Estimated by a model fitted to DFT

ML-predicted HSE06 gives Sn on Al's site next to interstitial Na in 2H-AlN (remark: shallow levels aren't counted) a transition level above valence band (-1/-2) of 5.5 eV.
ML-predicted HSE06 predicts that the O interstitial adjacent to C occupying one N site in wurtzite GaN (remark: shallow levels aren't counted) has a +4/+3 thermodynamic level below the CBM of 3 eV.
ML-estimated HSE06 gives the nearest-neighbour pair of interstitial N and the Ni_i defect in monoclinic HfO2 a binding energy (positive if they attract) (N_i(+1) + Ni_i(+1) → N_i–Ni_i(+2)) of 0.4 eV.
surrogate HSE06 predicts that an extra Mn atom between lattice sites in the first coordination shell of N at a site normally held by Si in 4H-SiC (space group P63mc) has a stabilization energy of the pair in N_Si(0) + Mn_i(+1) → N_Si–Mn_i(+1) of 2.35 eV.
ML-estimated HSE06 gives the Ga_Al substitutional defect with La at a site normally held by Al as its nearest neighbour in sapphire (Al2O3) (remark: shallow levels aren't counted) a thermodynamic +1/0 level above the valence band of 0.87 eV.